Machine-learning estimates, not calculations

estimated HSE06 gives the In-on-C substitution adjacent to the H_i defect in 4H-SiC (remark: shallow levels aren't counted) a +1/0 thermodynamic level (from VBM) of 0.97 eV.